Machine-learning estimates, not calculations

{"compound": "Pt5Se4(001) [P2_1/c] with a CuAu(101) [P4/mmm] overlayer", "method": "ML-r2SCAN+rVV10", "work of separation (WoS) [J m⁻²]": 1.6}
{"compound": "Co(0001) [P6_3/mmc] with a SmRh(110) [Pm-3m] overlayer", "method": "ML-r2SCAN+rVV10", "work of separation (WoS) [J m⁻²]": 3.2}
{"compound": "SrMg(100) [Pm-3m] with a Pt2Si(112) [I4/mmm] overlayer", "method": "ML-r2SCAN+rVV10", "work of separation (WoS) [J m⁻²]": 3.2}
{"compound": "NiB(110) [Cmcm] with a ZrSi2(010) [Cmcm] overlayer", "method": "ML-r2SCAN+rVV10", "work of separation (WoS) [J m⁻²]": 3.6}
{"compound": "Li3Sb(100) [Fm-3m] with a W(110) [Im-3m] overlayer", "method": "ML-r2SCAN+rVV10", "remark": "this method failed a lab check: work of separation", "work of separation (WoS) [J m⁻²]": 1.9}
{"compound": "MnF2(110) [P4_2/mnm] with a V5Si3(100) [I4/mcm] overlayer", "method": "ML-r2SCAN+rVV10", "remark": "this method failed a lab check: work of separation", "work of separation (WoS) [J m⁻²]": 2}
{"compound": "ZrMo2(110) [Fd-3m] with a HfSi2(010) [Cmcm] overlayer", "method": "ML-r2SCAN+rVV10", "work of separation (WoS) [J m⁻²]": 4.8}
{"compound": "VB2(10-12) [P6/mmm] with a VB(010) [Cmcm] overlayer", "method": "ML-r2SCAN+rVV10", "work of separation (WoS) [J m⁻²]": 6.2}